Predictions of a model fitted to DFT for possibly hypothetical materials (not calculations):

We ran ML-r2SCAN+D4 on hexagonal Nb3SI7 (#186) and found that its predicted energy band gap is 0.80 eV.